# Values estimated by a neural network (not first-principles results)

Ca6Te5Se in C2/m, #12 was studied in ML-r2SCAN and r2SCAN+rVV10, where its ε_inf equals 5.76. A N_O center in C16H6O8Pb2 in C2/m, #12 was studied in ML-r2SCAN+rVV10 with HSE06 band edges (remark: further charges may be stable), where its (0/-) acceptor level above the valence band equals 1.49 eV.